Estimated by a model fitted to DFT

{"formula": "FeSi-structured RhSi(001) with a Pb(111) overlayer", "xc": "ML-estimated r2SCAN+rVV10", "remark": "this method has passed no lab check, and failed one on pairs that react", "reversible work per unit area to separate the interface into two free surfaces [J m-2]": 1.4}
{"formula": "tetragonal Pt2Si(112) on a tetragonal BAsO4(100) substrate", "xc": "ML-estimated r2SCAN+rVV10", "remark": "this method failed a lab check: work of separation", "work per unit area to separate the interface into two free surfaces [J m-2]": 0.4}
{"formula": "W(110) [Im-3m] on a hexagonal MoN(10-10) substrate", "xc": "ML-estimated r2SCAN+rVV10", "work per unit area to separate the interface into two free surfaces [J m-2]": 4.8}
{"formula": "monoclinic TaON(100) on a cubic BAs(110) substrate", "xc": "ML-estimated r2SCAN+rVV10", "work per unit area to separate the interface into two free surfaces [J m-2]": 1.9}
{"formula": "hexagonal YCu5(11-21) on a cubic LaZn(111) substrate", "xc": "ML-estimated r2SCAN+rVV10", "work per unit area to separate the interface into two free surfaces [J m-2]": 2.5}
{"formula": "cubic RuAl(100) on a tetragonal Zr3Te(110) substrate", "xc": "ML-estimated r2SCAN+rVV10", "work per unit area to separate the interface into two free surfaces [J m-2]": 5.8}
{"formula": "cubic BaMoO3(100) on a cubic SiGe(110) substrate", "xc": "ML-estimated r2SCAN+rVV10", "remark": "this method failed a lab check: work of separation", "work per unit area to separate the interface into two free surfaces [J m-2]": 1.8}
{"formula": "Pm-3m PrB6(111) on P21/m ZrTe3(001)", "xc": "ML-estimated r2SCAN+rVV10", "work per unit area to separate the interface into two free surfaces [J m-2]": 0.5}
{"formula": "P-43m Cu3TaTe4(110) on F-43m TiCoSb(100)", "xc": "ML-estimated r2SCAN+rVV10", "work per unit area to separate the interface into two free surfaces [J m-2]": 1.2}
{"formula": "tetragonal MnPt(101) on a cubic TmIn3(111) substrate", "xc": "ML-estimated r2SCAN+rVV10", "work per unit area to separate the interface into two free surfaces [J m-2]": 2.6}
{"formula": "tetragonal CuMnAs(100) on an orthorhombic Ru5Si3(100) substrate", "xc": "ML-estimated r2SCAN+rVV10", "work per unit area to separate the interface into two free surfaces [J m-2]": 3.3}
{"formula": "trigonal Ni2In3(10-10) on an orthorhombic PtSi(011) substrate", "xc": "ML-estimated r2SCAN+rVV10", "work per unit area to separate the interface into two free surfaces [J m-2]": 2.5}
{"formula": "Pm-3m TmAu(111) on R-3m SrSn2As2(0001)", "xc": "ML-estimated r2SCAN+rVV10", "work per unit area to separate the interface into two free surfaces [J m-2]": 1.6}
{"formula": "orthorhombic NiSi(001) on an orthorhombic Ba2ZnAs2(010) substrate", "xc": "ML-estimated r2SCAN+rVV10", "remark": "this method failed a lab check: work of separation", "work per unit area to separate the interface into two free surfaces [J m-2]": 1.3}
{"formula": "hexagonal NbN(10-10) on a tetragonal KrF2(112) substrate", "xc": "ML-estimated r2SCAN+rVV10", "remark": "this method failed a lab check: work of separation", "work per unit area to separate the interface into two free surfaces [J m-2]": 2.7}
{"formula": "hexagonal WN(10-10) on a monoclinic Sr2Ru3O10(10-1) substrate", "xc": "ML-estimated r2SCAN+rVV10", "work per unit area to separate the interface into two free surfaces [J m-2]": 1.9}
{"formula": "cubic Ni3Si(110) on an orthorhombic AgCuS(010) substrate", "xc": "ML-estimated r2SCAN+rVV10", "remark": "this method failed a lab check: work of separation", "work per unit area to separate the interface into two free surfaces [J m-2]": 2.7}
{"formula": "K-terminated cubic perovskite-structured KMgF3(001) with a Co(0001) overlayer", "xc": "ML-estimated r2SCAN+rVV10", "remark": "this method failed a lab check: a work of adhesion's change between two substrates", "reversible work per unit area to separate the interface into two free surfaces [J m-2]": 0.3}
{"formula": "cubic ZrRh3(110) on a monoclinic Sr2Ru3O10(10-1) substrate", "xc": "ML-estimated r2SCAN+rVV10", "work per unit area to separate the interface into two free surfaces [J m-2]": 4.4}
{"formula": "rutile-structured RuO2(110) with a Sb(0001) overlayer", "xc": "ML-estimated r2SCAN+rVV10", "remark": "this method has passed no lab check, and failed one on pairs that react", "reversible work per unit area to separate the interface into two free surfaces [J m-2]": 1}
{"formula": "rhombohedral PdCoO2(0001) on a cubic BN(111)B substrate", "xc": "ML-estimated r2SCAN+rVV10", "remark": "this method failed a lab check: work of separation", "work per unit area to separate the interface into two free surfaces [J m-2]": 5}
{"formula": "cubic ScPd3(100) on a cubic MgAl2O4(110) substrate", "xc": "ML-estimated r2SCAN+rVV10", "remark": "this method failed a lab check: work of separation", "work per unit area to separate the interface into two free surfaces [J m-2]": 1.7}
{"formula": "hexagonal Pd2Si(0001) on an orthorhombic RuAs2(001) substrate", "xc": "ML-estimated r2SCAN+rVV10", "remark": "this method failed a lab check: work of separation", "work per unit area to separate the interface into two free surfaces [J m-2]": 2.6}
{"formula": "tetragonal TaRu(110) on a cubic NbC(100) substrate", "xc": "ML-estimated r2SCAN+rVV10", "work per unit area to separate the interface into two free surfaces [J m-2]": 3.8}
{"formula": "P4132 Ta3Al2C(100) on P63/mmc NbSe2(0001)", "xc": "ML-estimated r2SCAN+rVV10", "work per unit area to separate the interface into two free surfaces [J m-2]": 1.9}
{"formula": "tetragonal Nb4O5(100) on a cubic SmRh(110) substrate", "xc": "ML-estimated r2SCAN+rVV10", "work per unit area to separate the interface into two free surfaces [J m-2]": 3.5}
{"formula": "tetragonal Ca4P2O(001) on a cubic ThNiSn(100) substrate", "xc": "ML-estimated r2SCAN+rVV10", "work per unit area to separate the interface into two free surfaces [J m-2]": 1.8}
{"formula": "R-3c LaCuO3(11-20) on Fm-3m CdF2(110)", "xc": "ML-estimated r2SCAN+rVV10", "remark": "this method failed a lab check: work of separation", "work per unit area to separate the interface into two free surfaces [J m-2]": 1.2}
{"formula": "orthorhombic ScSi(001) on an orthorhombic FeB(001) substrate", "xc": "ML-estimated r2SCAN+rVV10", "work per unit area to separate the interface into two free surfaces [J m-2]": 2.8}
{"formula": "Pm-3m Fe4N(100) on Pnma NiSi(001)", "xc": "ML-estimated r2SCAN+rVV10", "work per unit area to separate the interface into two free surfaces [J m-2]": 4.1}
{"formula": "hexagonal NbAu2(10-11) on an orthorhombic Pd3Te2(010) substrate", "xc": "ML-estimated r2SCAN+rVV10", "work per unit area to separate the interface into two free surfaces [J m-2]": 2.5}
{"formula": "rhombohedral Ba3P2O8(0001) on a hexagonal WSe2(0001) substrate", "xc": "ML-estimated r2SCAN+rVV10", "work per unit area to separate the interface into two free surfaces [J m-2]": 0.3}